Crystal	Functional	Remark	Hole barrier from the first layer into the second [eV]
YInO3/NaTa0.75Nb0.25O3 heterostructure on PbTiO3(001)	an ML model of a dielectric-dependent hybrid with spin–orbit coupling	this method failed a lab check	0.3
Ca0.5Pb0.5Hf0.25Sn0.75O3/SrHfO3 heterostructure on BaTiO3(001)	an ML model of a dielectric-dependent hybrid with spin–orbit coupling	this method failed a lab check	1.3
β-(Al0.25Ga0.75)2O3/β-Al1.25In0.25Ga0.5O3 heterostructure on β-AlIn0.25Ga0.75O3(−201)	an ML model of a dielectric-dependent hybrid with spin–orbit coupling	this method failed a lab check	0.1
YScO3/KTa0.75Nb0.25O3 heterostructure on PrScO3(001)	an ML model of a dielectric-dependent hybrid with spin–orbit coupling	this method failed a lab check	-0.1